Estimated by a model fitted to DFT

At the estimated r²SCAN+rVV10 level, NbGa3(112) with a SrHg(100) overlayer shows an interfacial work of separation of 1.82 J m-2. At the estimated r²SCAN+rVV10 level, Li3As(0001) with a RbPrSe2(0001) overlayer shows an interfacial work of separation of 0.46 J m-2. According to estimated r²SCAN+rVV10, ZrGe(001) with a NbSe2(0001) overlayer has an interfacial work of separation of 1.22 J m-2. At the estimated r²SCAN+rVV10 level, NiB(110) with a V2GaC(0001) overlayer shows an interfacial work of separation of 4.69 J m-2. According to estimated r²SCAN+rVV10, Pd(111) on TaC(110) (rock salt structure) (remark: this method has passed no lab check, and failed one on pairs that react) has an interfacial work of separation of 4.47 J m-2. At the estimated r²SCAN+rVV10 level, KNdS2(10-11) with a PbI2(0001) overlayer shows an interfacial work of separation of 0.18 J m-2. According to estimated r²SCAN+rVV10, Al(111) with an YRh2(110) overlayer has an interfacial work of separation of 3.82 J m-2. At the estimated r²SCAN+rVV10 level, ErSb(100) with a Ti6O(0001) overlayer shows an interfacial work of separation of 2.47 J m-2. According to estimated r²SCAN+rVV10, LaYO3(110) with a Bi(0001) overlayer (remark: this method failed a lab check: work of separation) has an interfacial work of separation of 0.41 J m-2. According to estimated r²SCAN+rVV10, La2O2Se(0001) with a Hf5Ge3(0001) overlayer (remark: this method failed a lab check: work of separation) has an interfacial work of separation of 1.76 J m-2. At the estimated r²SCAN+rVV10 level, MgAu(100) with a TiAl3(001) overlayer shows an interfacial work of separation of 2.7 J m-2. According to estimated r²SCAN+rVV10, Ge(110) with an Y2Si2O7(110) overlayer has an interfacial work of separation of 0.64 J m-2. According to estimated r²SCAN+rVV10, Cd(0001) on Si3N4(10−10) (α-silicon nitride structure) (remark: this method failed its lab check) has an interfacial work of separation of 1.13 J m-2. At the estimated r²SCAN+rVV10 level, the HfSiO4(101) (zircon structure)–Ru(0001) interface (remark: this method failed a lab check: a work of adhesion's change between two substrates) shows an interfacial work of separation of 1.38 J m-2. At the estimated r²SCAN+rVV10 level, Na3As(0001) with a ScPt3(111) overlayer (remark: this method failed a lab check: work of separation) shows an interfacial work of separation of 1.18 J m-2. At the estimated r²SCAN+rVV10 level, ZnAs2(100) with a Bi2OS2(001) overlayer shows an interfacial work of separation of 0.4 J m-2. According to estimated r²SCAN+rVV10, CaCl2(100) with a RuO2(110) overlayer (remark: this method failed a lab check: work of separation) has an interfacial work of separation of 1.11 J m-2. At the estimated r²SCAN+rVV10 level, PbTe(100) with a RuSb2(110) overlayer shows an interfacial work of separation of 0.53 J m-2. According to estimated r²SCAN+rVV10, the Al2SiO5(001) (andalusite structure)–Ni(001) interface (remark: this method failed a lab check: a work of adhesion's change between two substrates) has an interfacial work of separation of 1.2 J m-2. According to estimated r²SCAN+rVV10, NaTmS2(0001) with a CdCl2(0001) overlayer has an interfacial work of separation of 0.3 J m-2. According to estimated r²SCAN+rVV10, the YF3(010) (β-YF3 structure)–Pb(001) interface (remark: this method failed a lab check: a work of adhesion's change between two substrates) has an interfacial work of separation of 0.27 J m-2. According to estimated r²SCAN+rVV10, P6/mmm FeSn(0001) on P21/c Ca3WO6(001) (remark: this method failed a lab check: work of separation) has an interfacial work of separation of 1.1 J m-2. At the estimated r²SCAN+rVV10 level, P-3m1 MgAl2C2(0001) on Pnna BiNbO4(010) shows an interfacial work of separation of 1.05 J m-2. According to estimated r²SCAN+rVV10, Fm-3m ScS(100) on I4/mcm Zr2Ni(101) has an interfacial work of separation of 1.76 J m-2.